Predictions of a model fitted to DFT (not calculations)

scandium sesquitelluride (Sc2Te3) [P-31c], (0001) surface plane, from the bulk band edges by ML-r²SCAN → ionization potential 5.32 eV
Sr2Bi2O2Se3 [C2/m], Li_Sr by ML-HSE06 (remark: further charges may be stable) → (0/1-) level relative to the valence band maximum 0.00 eV
amorphous Hf70La15Zr8Si7 oxide by ML-r2SCAN+rVV10 (remark: a learned potential made the glass) → E_form -3.70 eV atom⁻¹
cadmium germanium diphosphide (CdGeP2) [I-42d], V_P by ML-r2SCAN with HSE06 band edges (remark: further charges may be stable) → (1+/0) level relative to the valence band maximum 0.47 eV
Y2Au2S(001) slab [Immm] by ML-r2SCAN+rVV10 → specific surface energy 1.07 J/m²
ScAl2P3 [Cc] by ML-r2SCANh → ε(0) 11.3
MnZn5Hg2Te7Se [P1] by ML-r2SCAN+rVV10 (remark: without LO-TO splitting) → highest optical phonon frequency at Γ 213 cm⁻¹
amorphous LuBO3 on GaN by ML-r2SCAN with hybrid band edges (remark: a learned potential made the glass; this method failed a lab check) → conduction band offset (barrier for electrons) 2.79 eV